## AuSbSe in C2/c
ML-r²SCAN+rVV10 results
hole effective mass m_h*: 0.31 m0

## BaKO6ScW in No. 129
ML-r2SCAN results
hole effective mass m_h*: 2.4 m0

## thallium gadolinium iodide (TlGdI4) in No. 188
ML-r²SCAN+rVV10 results
hole effective mass m_h*: 1.0 m0

## barium lanthanum oxide (BaLa2O4) in No. 64
ML-HSE06 with spin-orbit coupling where it matters, averaged at 300 K, over all directions results
HSE06 mean hole effective mass m_h*: 2.7 m0

## CeGe2Sc3Te8 in No. 4
ML-r²SCAN+rVV10 results
hole effective mass m_h*: 1.7 m0

## InO6ScTe in No. 149
ML-r2SCAN results
hole effective mass m_h*: 5 m0

## B3BeNaO6 in No. 33
ML-r2SCAN results
hole effective mass m_h*: 9 m0

## Bi7At7Kr in Cc
ML-r2SCAN results
hole effective mass m_h*: 1.1 m0

## FrInO6Si2 in No. 148
ML-r²SCAN+U results
hole effective mass m_h*: 5 m0

## LiBaAl3N4 in Cc
ML-r²SCAN+rVV10 results
hole effective mass m_h*: 1.8 m0

## AlO4RbSi in No. 159
ML-r2SCAN results
hole effective mass m_h*: 2.9 m0

## AlMgNO in No. 26
ML-r2SCAN results
hole effective mass m_h*: 1.5 m0

## potassium sodium indium iodide (KNa2In3I6) in No. 12
ML-r²SCAN+rVV10 results
hole effective mass m_h*: 1.1 m0

## NiSb2O2(SeO4) in Pbca
ML-r²SCAN+U results
hole effective mass m_h*: 5 m0

## Mg2CdS3 in P-3m1
ML-r²SCAN+rVV10 results
hole effective mass m_h*: 1.0 m0

## CrFLaO4 in No. 12
ML-r2SCAN results
hole effective mass m_h*: 6 m0